Surrogate-model predictions

[surrogate hybrid DFT (HSE06)] monoclinic HfO2 (space group P21/c), sodium-molybdenum pair (Na_{Hf}–Mo_{Hf}) (remark: shallow levels aren't counted): transition level ε(−3/−4) measured from the VBM = 5.32 eV